Machine-learning estimates, not calculations

formula & functional & ideal work of separation (W$_{sep}$) [J/m^2] \\
\hline
IrSi(101) [Pnma] on a Zr$_2$InN(0001) [P6$_3$/mmc] substrate & surrogate r2SCAN+rVV10 & 4.6 \\